Machine-learning estimates for possibly hypothetical materials (not first-principles results):

Crystal, Symmetry, System, Theory, Remark, Result
YTiNi, "P-1, no. 2", -, ML-DFT (r2SCAN), -, modulus of rigidity 29.8 GPa
ScRuPtSn, "I-4m2, no. 119", -, ML-DFT (r2SCAN), -, resistivity ρ at 300 K 10.5 micro-ohm cm
Sr3Al14O24, "Cm, no. 8", promethium-for-strontium substitution, ML-hybrid DFT (HSE06), further charges may be stable; 4f levels left out, (−1/0) level relative to the valence band maximum 5.95 eV
Al(111) on YTaO4(010) (M′-fergusonite structure), -, -, ML-r2SCAN+rVV10 with HSE06 band edges, -, barrier height Φ_Bn 0.71 eV
TiRu4Ga5, "P4/nmm, no. 129", -, ML-DFT (r2SCAN), -, ΔH_f -0.42 eV per atom
Zr5Si3(10-10)/Sr3P4(100), -, -, ML-r2SCAN+rVV10, this method failed a lab check, work of separation W_sep 2.47 J/m^2
MgCa2P2, "P-3m1, no. 164", -, ML-DFT (r2SCAN), -, "directionally averaged lattice thermal conductivity κ_l at room temperature for a monoisotopic composition (Peierls–Boltzmann equation, r2SCAN) 3.03 W/mK"
amorphous Si0.52Ta0.39Y0.09O2.15, -, -, ML-DFT (r2SCAN), a learned potential made the glass, formation energy -3.00 eV per atom
TiAlN2(001) [rock salt (100)]/BaSrTi2O6(110) [perovskite (100)], -, -, ML-r2SCAN+rVV10, this method failed a lab check, work of separation W_sep 3.33 J/m^2
Hg2OBr2, P1, interstitial H, "an ML model of the study of a defect (r2SCAN, against HSE06's band edges)", further charges may be stable, "defect formation energy for a midgap Fermi level, minimized over the allowed atomic chemical potentials 0.18 eV"
K5Rb5Na6Cl16, R-3m, -, ML-r2SCAN+rVV10, -, effective mass of a hole (m*_h) 5.4 m0
Mg3ZnSe4, P-43m, Al on Mg's site, ML-r2SCAN+rVV10 with HSE06 band edges, further charges may be stable, (−1/0) level relative to the valence band maximum 3.34 eV
La2Co2Ag, "Pbcn, no. 60", -, ML-DFT (r2SCAN), -, modulus of rigidity 18.7 GPa
In(101) on Na2O(110) (antifluorite structure), -, -, ML-r2SCAN+rVV10 with HSE06 band edges, -, barrier height Φ_Bn 0.44 eV
Mn6Co5Sb, Immm, -, ML-DFT (r2SCAN), -, ΔH_f -0.15 eV per atom
Zn3Co4Ge, "I4/mmm, no. 139", (001) facet, ML-RPBE, -, "OH adsorption energy using the revised PBE functional of Hammer, Hansen and Nørskov -0.14 eV"
film of Pb(111) on V-ended aluminium diboride-type VB2(0001), -, -, ML-r2SCAN+rVV10, this method failed a lab check, work of separation W_sep 2.81 J/m^2
NiCoCrO4, "P4_122, no. 91", (110) facet, ML-r2SCAN+U+rVV10, -, IP 5.23 eV
CaY2F8, "C2/m, no. 12", "neutral missing fluorine atom, F-rich", ML-DFT (r2SCAN), -, defect formation enthalpy ΔH_f 6.70 eV
Sr2RuCu, P4/mmm, -, ML-DFT (r2SCAN), -, Drude plasma frequency 3.83 eV
Ba3Lu on amorphous SiO2, -, -, ML-DFT (r2SCAN), a learned potential made the glass, work of separation with slabs frozen at the interface geometry 3.16 J/m^2
SiSe2(010) on NaCl(100), -, -, ML-r2SCAN+rVV10 with HSE06 band edges, -, valence band step from the substrate to the film 1.29 eV
amorphous SiO2–HfO2 dielectric stack whose germanium oxide interlayer contains 3.6×10¹⁴ cations per square centimetre, -, -, ML-DFT (r2SCAN), a learned potential made the glass; this method failed a lab check; the HfO2 is largely crystalline, threshold voltage shift -0.060 V
Rh(100)/1L-α-In2Se3 (octahedral In down), -, -, ML-r2SCAN+rVV10 with HSE06 band edges, this method failed a lab check, barrier height Φ_Bn -0.05 eV
BeAl2ZnGa2S8, Fd-3m, -, ML-r2SCAN+rVV10, -, "directionally averaged lattice thermal conductivity κ_l at room temperature for a monoisotopic composition (Peierls–Boltzmann equation, r2SCAN) 7.0 W/mK"
Ag3NbSe3S, R3m, F on S's site, ML-r2SCAN+rVV10 with HSE06 band edges, further charges may be stable, (0/+1) level relative to the valence band maximum 1.06 eV
AlGaSb2(110)/ScGe interface, -, -, ML-r2SCAN with HSE06 band edges, this method failed a lab check, barrier height Φ_Bn 0.32 eV
CoAl(110) on SiO2(101) (α-cristobalite structure), -, -, ML-r2SCAN+rVV10 with HSE06 band edges, -, barrier height Φ_Bn 3.92 eV
Zr4MoPt3, "P4/mmm, no. 123", -, ML-DFT (r2SCAN), -, modulus of rigidity 42.7 GPa
Cs16Ca3Te21Se32, "Fddd, no. 70", -, ML-r2SCAN and r2SCAN+rVV10, -, optical permittivity ε_opt 6.20
Si2Ni8Sn, "C2/m, no. 12", -, ML-hybrid DFT (HSE06), -, predicted band gap 0.00 eV
Ba5TaN4F2, "Amm2, no. 38", -, ML-hybrid DFT (HSE06), -, predicted band gap 0.00 eV